Values estimated by a neural network for real and hypothetical materials (not first-principles results):

* Na3La2Lu6B13O33 (P21/c), (100) surface: ML-r2SCAN meta-GGA ionisation energy 5.95 eV
* HfMnZn2 (R-3m, rhombohedral): ML-r2SCAN meta-GGA estimated E_gap 0.00 eV